formula	space group	case	functional	heat of solution from its element [eV]
W	Pm-3n	dilute Zr solute	ML-r²SCAN	0.5
fcc Au	-	Zr at infinite dilution	ML-r²SCAN	-1.8